A fitted model's guesses for real and hypothetical materials (not first-principles results)

When the BeO4Rb2Si(311) surface (space group F-43m) is calculated with ML-r²SCAN, the ionisation energy is 3.49 eV.

When the (11-20) surface of Sr4PdO6 (space group R-3c) is calculated with ML-r²SCAN, the ionisation energy is 3.52 eV.

When the Li3SbSe3(01-15) surface (space group R3c) is calculated with ML-r²SCAN, the ionisation energy is 5.18 eV.

When the Al2GeTe(110) surface (space group I-42d) is calculated with ML-r²SCAN+rVV10, the ionisation energy is 5.07 eV.

We ran ML-r²SCAN on the potassium metaplumbate(010) surface (space group Cmcm) and found that its ionisation energy is 4.04 eV.

When the (10-1) surface of Cu2HgGe4Bi6Te2S17 (space group C2) is calculated with ML-r²SCAN+rVV10, the ionisation energy is 5.38 eV.

When the Pb2Se4Sn(110) surface (space group Ama2) is calculated with ML-r²SCAN+rVV10, the ionisation energy is 5.73 eV.

When the (100) surface of CaSn2As2 (space group P42mc) is calculated with ML-r²SCAN+rVV10, the ionisation energy is 4.20 eV.

When the Al2Cr2Ni3O12V2(210) surface (space group Pc) is calculated with ML-r²SCAN, the ionisation energy is 4.20 eV.

We ran ML-r²SCAN+rVV10 on the Cd3Lu6S4Se8(101) surface (space group Imma) and found that its ionisation energy is 5.49 eV.

When the zinc tin diarsenide(110) surface (space group I-42d) is calculated with ML-r²SCAN+rVV10, the ionisation energy is 5.12 eV.

We ran ML-r²SCAN+rVV10 on the P2SSeTe(010) surface (space group P2_1/c) and found that its ionisation energy is 5.44 eV.

When the BaCeK2Se4(110) surface (space group P2/m) is calculated with ML-r²SCAN+rVV10, the ionisation energy is 4.36 eV.

When the (100) surface of Ag4YCl7 (space group F-43m) is calculated with ML-r²SCAN, the ionisation energy is 6.62 eV.

We ran ML-r²SCAN on the Al3SbTe6(11-24) surface (space group P-31c) and found that its ionisation energy is 5.51 eV.

We ran ML-r²SCAN+rVV10 on the rhombohedral calcium monouranate(01-12) surface and found that its ionisation energy is 6.94 eV.